Approximate values: calculated results with some random noise added.

Within the approximate r²SCAN approximation, the (0 0 1) in-plane migration barrier for $\mathrm{Fe_{i}}$ migration in bulk 2H-molybdenum(IV) sulfide (P6$_3$/mmc, q=0, unpaired electrons: 2) (remark: By the program's test, r2SCAN's top is a crossing of two electronic states, and not a smooth saddle; In r2SCAN, at the highest saddle, 1.0 electrons are in levels that lie above the host's conduction edge or under 0.15 eV below it, so they may be the host's, and the defect may not hold this charge there) takes the value about 0.2 eV.
For the 3D migration energy barrier E$_m$ of $\mathrm{Pt_{i}}$ migration in rhombohedral lanthanum aluminum oxide (R$\bar{3}$c, q=+2), approximate HSE yields about 3.45 eV.
Estimated 3D migration energy barrier E$_m$ for Fe migration by the interstitial mechanism in C (Fd-3m, diamond-cubic, charge 0, unpaired electrons: 2) (approximate HSE): 1.0 eV.
Checked the approximate r²SCAN (0 0 1) in-plane migration barrier for $\mathrm{Si_{i}}$ migration in tetragonal stannous oxide (P4/nmm, q=+2) (remark: r2SCAN's barrier changed by +0.76 eV from the smaller supercell to the larger, so it may not be converged in the cell's size; The r2SCAN search in 216 sites also met a path whose top is at only about 1.3 eV) and got 1.8 eV.
Estimated 3D migration energy barrier E$_m$ for the aluminum–vacancy pair moving on the silicon sublattice in 3C-carborundum (F$\bar{4}$3m, q=-2, unpaired electrons: 3) (remark: The lowest form has the vacancy as far from the guest as the definition allows, so they may repel, and be kept together only by the definition; If the spin changes on the way, to 1 unpaired electrons, the barrier in r2SCAN could be as low as 3.68 eV; If the spin changes on the way, to 1 unpaired electrons, the barrier in HSE06 could be as low as 3.61 eV) (approximate r²SCAN): 3.72 eV.
Based on approximate HSE, the (0 0 1) in-plane migration barrier for Ru migration by the interstitial mechanism in SnO (P4/nmm, tetragonal, charge +1, unpaired electrons: 1) (remark: The search reached its limit of time before it had tried every likely hop, so a lower path is likelier than usual) is estimated at 1.25 eV.
Question: For $\mathrm{Mn_{i}}$ migration in θ-aluminium oxide (C2/m, q=0, unpaired electrons: 3), what is the migration energy along [0 1 0] in approximate r²SCAN? Answer: 0.13 eV.
Going by approximate r²SCAN, the migration energy along [1 0 0] for the tungsten–vacancy pair moving on the hafnium sublattice in polar orthorhombic hafnium dioxide (Pca2$_1$, q=-2) should be 3.27 eV.
With the approximate HSE functional, the (0 0 1) in-plane migration barrier for $\mathrm{Pd_{i}}$ migration in wurtzite beryllia (P6$_3$mc, q=0) works out to 0.2 eV.
